crystal & symmetry & theory & bulk modulus [GPa] \\
\hline
YNi2Sn3 & Fmm2 & ML-r2SCAN meta-GGA & 98 \\